Approximate values from a learned model for known or invented materials (not simulated directly):

We ran ML-r²SCAN on Ta2MoSi2 (space group P4/mbm) and found that its intrinsic resistivity at 300 K is 41 μΩ·cm.
When Mo2Bi (space group P-31m) is calculated with ML-GGA-PBEsol, the intrinsic resistivity at 300 K is 63 μΩ·cm.
We ran ML-r²SCAN on MoMnRu6 (space group P-6m2) and found that its intrinsic resistivity at 300 K is 28 μΩ·cm.
We ran ML-r²SCAN on Th5InAs4 (space group R-3m) and found that its intrinsic resistivity at 300 K is 35 μΩ·cm.